Approximate values from a learned model for real and hypothetical materials:

With ML-DD-RSH-CAM, we obtain for a La-for-Sr substitution (LaSr) in Sr₂Bi₂O₇ (Imma) (remark: further charges may be stable) a transition level above valence band (+1/0) of 2.61 eV.
Calculations on Co–Fe–Hf–B glass (71 at.% Co, 15 at.% Fe, 7 at.% Hf and 7 at.% B) with ML-r²SCAN (remark: a learned potential made the glass) yield a density of 9.27 g/cm³.
With ML-r²SCAN, we obtain for Ca₇IrO₆ (P1) a mean electron mass of 4.4 m_e.
With ML-r²SCAN, we obtain for amorphous Ge–Te–Se (49 at.% Ge, 41 at.% Te and 10 at.% Se) (remark: a learned potential made the glass) a static dielectric constant of 30.2.
With ML-r2SCAN with HSE06 band edges, we obtain for a La-for-Ag substitution (LaAg) in YAgSe₂ (P2₁2₁2₁) (under the most favorable growth conditions for the defect) (remark: further charges may be stable) a formation energy with Fermi level in mid gap of 2.33 eV.
Calculations on Pr3Si2O8Cl (C2/c) with ML-r²SCAN yield a static permittivity of 14.9.
Calculations on ordered Mg₀.₅Zn₀.₅B₁₂C₂ (P3) with ML-GW (G0W0@r2SCAN) yield an estimated band gap of 2.43 eV.
Calculations on a Na-on-Ce antisite defect (NaCe) in Na₃Ce₂PuS₆ (C2/m) with ML-r2SCAN+rVV10 with HSE06 band edges (remark: further charges may be stable) yield a transition level above valence band (0/-1) of 0.82 eV.